Neural-network predictions for materials that may not exist:

We ran ML-r2SCAN+rVV10 with HSE06 band edges on a film of trigonal SrMg2Bi2(0001) on monoclinic ZrO2(110) and found that its ΔE_v (SrMg2Bi2 relative to ZrO2) is 4.51 eV. When C12H15N5O3 in No. 2 is calculated with ML-r2SCAN, the mean linear CTE at room temperature is 22.5 10⁻⁶/K. We ran ML-r2SCAN with HSE06 band edges on the Zr2Co/GaN(0001) contact (remark: this method failed a lab check) and found that its barrier height Φ_Bn is 0.64 eV. We ran ML-r2SCAN+rVV10 on melt-quenched amorphous W–Ti (69 at.% W and 31 at.% Ti, 2.718 g/cc) (remark: a learned potential made the glass) and found that its Young's modulus (Y) is 233 GPa. We ran ML-r2SCAN+rVV10 on C6F12N2O5S in P-1 and found that its electron effective mass m* is 18.5 m_0. We ran ML-r2SCAN+rVV10 on amorphous Si48P28Rb24 oxide (remark: a learned potential made the glass) and found that its density is 2.66 g/cm^3. We ran ML-HSE06 on BiO8RhSiTe in No. 163 and found that its estimated bandgap energy is 3.30 eV. When the Sn-terminated CaSnO3(010)/Rh(111) interface is calculated with ML-r2SCAN+rVV10 with HSE06 band edges, the barrier height Φ_Bn is 1.71 eV. We ran ML-r2SCAN on CaBe5N4 in P321 and found that its effective mass (holes) is 1.25 m_0. When Pd(111) on V-ended V3Si(111) (A15 structure) is calculated with ML-r2SCAN+rVV10 (remark: this method failed a lab check), the work of separation is 4.75 J m-2. We ran ML-r2SCAN+rVV10 with HSE06 band edges on a film of orthorhombic SrCaGe(001) on cubic SiGe(110) and found that its ΔE_v (SrCaGe relative to SiGe) is -0.08 eV. We ran ML-r2SCAN+rVV10 on amorphous Ni54H46 at 2.341 g/cm³ (remark: a learned potential made the glass) and found that its Young's modulus (Y) is 160 GPa. When P-4m2 InGaSb2(100) [zincblende (110)] on Ama2 Sr2SnS4(010) is calculated with ML-r2SCAN+rVV10 with HSE06 band edges, the ΔE_v (InGaSb2 relative to Sr2SnS4) is 2.00 eV. When AgF2K in No. 71 is calculated with ML-r2SCAN, the estimated bandgap energy is 1.64 eV. We ran ML-r2SCAN, quasi-harmonic to first order on Pr2Ti2O7 (praseodymium titanate) in No. 227 and found that its direction-averaged linear expansion coefficient α_L(300 K) computed with the r2SCAN functional is 13.0 10⁻⁶/K. When Mg2Sc2Si3Zr in No. 115 is calculated with ML-r2SCAN, the ω_p is 2.65 eV. When Hf incorporated on the Al sublattice in Al2O3 (alumina) in No. 12 is calculated with ML-HSE06 (remark: further charges may be stable), the (0/+1) CTL above the VBM is 5.74 eV. We ran ML-r2SCAN+rVV10 on the HISSr(001) surface in No. 62 and found that its ionization potential (IP) is 6.37 eV. We ran ML-PBEsol on the (12-31) surface of Ta3AsS3 in P63/m and found that its surface formation energy is 1.12 J m-2. We ran ML-r2SCAN+rVV10 on cubic Na2Te(111) deposited on rhombohedral RbErS2(10-14) (remark: this method failed a lab check) and found that its work of separation is 0.41 J m-2. When IrRuSc4Sr2 in No. 12 is calculated with ML-r2SCAN, the modulus of rigidity (G) is 19.5 GPa. We ran ML-r2SCAN+rVV10 on the NaCl(001)/TiN(001) interface (remark: this method failed a lab check) and found that its work of separation is 0.30 J m-2. When Hf5S7 in No. 12 is calculated with ML-r2SCAN, the K_0 is 98 GPa. When rhombohedral AlF3(0001) deposited on orthorhombic As2SO6(001) is calculated with ML-r2SCAN+rVV10 (remark: this method failed a lab check), the work of separation is 0.60 J m-2. We ran ML-r2SCAN+rVV10 on AuLuS2 in No. 194 (temperature: 300) and found that its direction-averaged phonon thermal conductivity of the isotopically pure crystal at room temperature from the Boltzmann transport equation with r2SCAN is 6.5 W/m·K. We ran ML-r2SCAN+U on Lu2NiO5 in No. 12 and found that its electron effective mass m* is 2.35 m_0. We ran ML-r2SCAN+rVV10 on orthorhombic CaSc2O4(001) deposited on tetragonal AlGaAs2(100) [zincblende (110)] (remark: this method failed a lab check) and found that its work of separation is 1.16 J m-2. When YZr6Al2W9 in R-3m is calculated with ML-r2SCAN, the ω_p is 3.16 eV. We ran ML-HSE06 on glassy Ge–Si–Sb (29 at.% Ge, 11 at.% Si and 60 at.% Sb) (remark: a learned potential made the glass) and found that its estimated electronic band gap ignoring tail states is 1.31 eV. When Hg2Cd3SeS4 in Imm2 is calculated with ML-r2SCAN, the effective mass (holes) is 0.77 m_0. When the (101) surface of Ba6RhPt2 in Pnnm is calculated with an ML model of the study of adsorption in HSE06 (starting from r2SCAN's structures), the energy of sulfur adsorption with the Heyd–Scuseria–Ernzerhof (HSE06) functional is -2.61 eV. We ran ML-r2SCAN on the CuNi3O4(01-12) surface in No. 164 and found that its ionization potential (IP) is 4.47 eV.